# Approximate values from a learned model for possibly hypothetical materials (not simulated directly)

We ran ML-HSE06 on BaAuBiTe3 (barium gold bismuth telluride) (space group P2_1/m) and found that its estimated band gap is 0.95 eV.

We ran ML-r2SCAN+U+rVV10 on dipotassium tetrachlorocobaltate (space group Pnma) and found that its CBM effective mass is 28 m_0.

We ran an ML model of a learned potential on amorphous Y58Si22Ti20 oxide and found that its dens. is 4.46 g/cm^3.

When amorphous P35Sr35Si30 oxide is calculated with ML-r2SCAN+rVV10 (remark: a learned potential made the glass), the dens. is 3.31 g/cm^3.

We ran ML-r2SCAN with HSE06 band edges on K_{Ba} in dibarium silicate (space group Pnma) (under the most favorable growth conditions for the defect) (remark: further charges may be stable) and found that its midgap formation energy is -1.22 eV.

When C_{B} in Ag2InBS4 (space group I-4) is calculated with ML-HSE06 (remark: further charges may be stable), the (+1/0) donor level above the valence band is 1.59 eV.

When Sr3Cu2In3 intermetallic (space group C2/m) is calculated with ML-r2SCAN, the modulus of rigidity is 18.5 GPa.

We ran ML-r2SCAN+rVV10 on Li6TbPrTe6 (space group P43) and found that its enthalpy of formation is -1.36 eV atom⁻¹.

When MnSi6Ge2O18 (space group C2221) is calculated with ML-r2SCAN+U, the CBM effective mass is 19.6 m_0.

We ran ML-r2SCAN on the YBi2AsO6(01-12) surface (space group R3) and found that its γ_surf is 0.44 J/m2.

We ran ML-r2SCAN on Ca solute in hcp Co at 700 K and found that its Gibbs free energy of grain boundary segregation is -1.35 eV.

When amorphous La42Nb34Al24 oxide is calculated with ML-r2SCAN+rVV10 (remark: a learned potential made the glass), the dens. is 5.19 g/cm^3.

When Sc3MgGa3 intermetallic (space group Cmcm) is calculated with ML-r2SCAN, the electrical resistivity at 300 K is 65 μΩ-cm.

We ran ML-r2SCAN on a (210) slab of Pd2Ag intermetallic (space group Fm-3m) and found that its work function is 4.79 eV.

We ran ML-r2SCAN with HSE06 band edges on Al_{Si} in magnesium silicon diphosphide (space group I-42d) (under the most favorable growth conditions for the defect) (remark: further charges may be stable) and found that its midgap formation energy is 0.75 eV.

We ran ML-HSE06 on C14H6N6Se (space group P-1) and found that its enthalpy of formation is 0.23 eV atom⁻¹.